Estimates from a network trained on simulations

We ran ML-DFT (r2SCAN) on a (0 1 0) slab of CCa2 [Pnnm, no. 58] and found that its surface energy σ is 0.64 J m-2.
We ran ML-DFT (r2SCAN) on a (1 0 0) slab of CNb3 [Pmmn, no. 59] and found that its surface energy σ is 2.51 J m-2.
When a (10-12) slab of As4Sc5Zr5 [P-3m1, no. 164] is calculated with ML-DFT-PBEsol, the surface energy σ is 1.45 J m-2.
When the (10-11) surface of TlP2 [P6/mmm] is calculated with ML-r2SCAN+rVV10, the surface energy σ is 0.32 J m-2.